| formula | symmetry | system | theory | remark | result |
|---|---|---|---|---|---|
| AgBTe2 | P21/c | - | ML-HSE06 | - | optical permittivity ε_opt 8.5 |
| amorphous SiMgTiON (24.8 at.% Si, 11.6 at.% Mg, 3.6 at.% Ti, 43.2 at.% O and 16.8 at.% N) | - | - | ML-r²SCAN | a learned potential made the glass | formation energy per atom (ΔE_f) -2.37 eV per atom |
| Mg3Pt | #194 | - | ML-r²SCAN | - | rigidity modulus 26.2 GPa |
| orthorhombic Rb2MoO4 | #62 | (100)-oriented surface | ML-r²SCAN | - | valence band maximum below the vacuum level 5.75 eV |
| In5Al(BO3)6 | P-3 | - | ML-DD-r2SCANH with spin-orbit coupling | - | estimated band gap 6.35 eV |
| ZnAg2GeS4 | #23 | (010)-oriented surface, from the bulk band edges | ML-HSE06 | - | valence band maximum below the vacuum level 6.20 eV |
| In0.5625Al0.4375P/Al0.3125Ga0.6875As0.625P0.375 on Ge(110) | - | - | ML-HSE06 + SOC | this method failed a lab check | valence band step from Al0.3125Ga0.6875As0.625P0.375 to In0.5625Al0.4375P -0.37 eV |
| LiPdAl2 | #225 | (331)-oriented surface | ML-PBEsol | - | workfunction 3.79 eV |
| TaSi2 | #181 | (11-21)-oriented surface | an ML model of the study of adsorption in HSE06+D4 (starting from r2SCAN's structures) | - | COOH adsorption energy (HSE06+D4) -1.88 eV |
| Hf2Ag2Te5Se4 | #65 | - | ML-HSE06 | - | estimated band gap 0.00 eV |
| VON | #14 | - | ML-G0W0 with spin-orbit coupling | - | estimated band gap 1.46 eV |
| Li2PtO2 | #139 | - | ML-HSE06 | - | estimated band gap 2.18 eV |